ZrOs contact on AlN (000-1) by ML-r²SCAN with HSE06 band edges (remark: this method failed a lab check) => electron Schottky barrier 2.6 eV
HfLaO6Ta in #33 by ML-r²SCANh => ΔEf -3.6 eV atom⁻¹
B6Fe2Sc in #71, (112) surface by ML-DFT (r2SCAN) => surface formation energy 2.1 J/m2
Sn-Ga-W-O glass (cation ratio Sn:Ga:W = 74:15:11) by ML-DFT (r2SCAN) (remark: a learned potential made the glass) => total dielectric constant (electronic + ionic) 14